Estimates, from a fitted model

samarium iron garnet (Sm3Fe5O12) / ML-estimated total thermal conductivity / 2.8 W/(m K)